These calculated values have been blurred a little, so none is exact

Compound & Space group & Case & Method & Remark & Result \\
\hline
4H-SiC & - & carbon–oxygen complex (C(i)–O(i)) & approximate HSE06 & - & complex binding energy for neutral pair from neutral constituents (isolated defects minus complex) 2.66 eV \\
monoclinic HfO2 & P21/c & scandium–lithium complex (Sc(Hf)–Li(i)) & approximate HSE06 & - & complex binding energy for neutral pair from neutral constituents (isolated defects minus complex) 5.47 eV \\
ordered Hf0.5Zr0.5O2 & Pc & scandium–yttrium complex (Sc(Hf)–Y(Hf)), an ordered alloy & approximate HSE06 & the host may rearrange around Sc_Hf–Y_Hf(+2); the host may rearrange around Sc_Hf(+1); the host may rearrange around Y_Hf(+1) & complex binding energy for Fermi level at the host's own trapped hole's level (isolated defects minus complex) 0.56 eV \\
beta-Ga2O3 & - & indium–sulfur complex (In(Ga)–S(O)) & approximate HSE06 & - & complex binding energy for In(Ga)^× + S(O)^× → (In(Ga)–S(O))^× (isolated defects minus complex) -0.25 eV \\
ZnGaInO4 & P2/m & silicon–vacancy complex (Si(Ga)–V(O)), an ordered alloy & approximate HSE06 & - & complex binding energy for Si(Ga)^• + V(O)^•• → (Si(Ga)–V(O))^••• (isolated defects minus complex) -0.06 eV \\